A fitted model's guesses for materials that may not exist (not simulated directly):

We ran ML-r2SCAN+rVV10 on amorphous indium hafnium aluminum tin oxide (In0.31Hf0.3Al0.29Sn0.1O1.7) (remark: a learned potential made the glass) and found that its Young modulus is 132 GPa.
We ran ML-DFT (r2SCAN) on the amorphous SiO2/HfO2 interface modified by an oxide layer of 75 at.% Ti and 25 at.% Na on a cation basis (remark: a learned potential made the glass; this method failed a lab check; the HfO2 is largely crystalline) and found that its threshold voltage shift is -0.597 V.